Estimated by a model fitted to DFT

Pm-3m ZrRu(110) on Pnma SrNbO3(100) | ML-predicted r²SCAN+rVV10 | work of separation 2.67 J/m²
film of BaAg₂(112) (Imma) on BaAgP(101̄0) (P6₃/mmc) | ML-predicted r²SCAN+rVV10 (remark: this method failed a lab check: work of separation) | work of separation 1.07 J/m²
film of TiN(001) on LaInO₃(010) | ML-predicted r²SCAN+rVV10 (remark: this method failed a lab check: a work of adhesion's change between two substrates) | work of separation 2.54 J/m²
film of TiN(100) (Fm3̄m) on SrF₂(111) (Fm3̄m) | ML-predicted r²SCAN+rVV10 (remark: this method failed a lab check: work of separation) | work of separation 0.53 J/m²
film of CoSn₂(110) (I4/mcm) on Nb₆C₅(111̄) (C2/m) | ML-predicted r²SCAN+rVV10 | work of separation 2.74 J/m²
film of HoHg(100) (Pm3̄m) on Rh(111) (Fm3̄m) | ML-predicted r²SCAN+rVV10 | work of separation 4.38 J/m²
film of ZrMo₂(111) (Fd3̄m) on ScPt₃(111) (Pm3̄m) | ML-predicted r²SCAN+rVV10 | work of separation 4.94 J/m²
Fm-3m RbF(100) on F-43m ZnSe(100) | ML-predicted r²SCAN+rVV10 | work of separation 0.58 J/m²
film of Cu(100) (Fm3̄m) on TeO₃(011̄2) (R3̄c) | ML-predicted r²SCAN+rVV10 (remark: this method failed a lab check: work of separation) | work of separation 3.35 J/m²
film of W(110) (Im3̄m) on MgAl₂C₂(0001) (P3̄m1) | ML-predicted r²SCAN+rVV10 (remark: this method failed a lab check: work of separation) | work of separation 2.52 J/m²
P-3m1 CaZn2As2(0001) on R-3m TlErS2(0001) | ML-predicted r²SCAN+rVV10 | work of separation 0.36 J/m²
film of FePd(101) (P4/mmm) on AgScO₂(011̄2) (R3̄m) | ML-predicted r²SCAN+rVV10 (remark: this method failed a lab check: work of separation) | work of separation 1.43 J/m²
film of LaTe(100) (Fm3̄m) on DyNiSb(100) (F4̄3m) | ML-predicted r²SCAN+rVV10 (remark: this method failed a lab check: work of separation) | work of separation 1.76 J/m²
film of Nb(100) (Im3̄m) on AgTaF₆(001) (P4₂/mcm) | ML-predicted r²SCAN+rVV10 (remark: this method failed a lab check: work of separation) | work of separation 1.76 J/m²
film of HfH₂(112) (I4/mmm) on LuVO₄(110) (I4₁/amd) | ML-predicted r²SCAN+rVV10 (remark: this method failed a lab check: work of separation) | work of separation 2.02 J/m²
film of CuAl₂(110) (I4/mcm) on HfSe₂(0001) (P3̄m1) | ML-predicted r²SCAN+rVV10 (remark: this method failed a lab check: work of separation) | work of separation 0.5 J/m²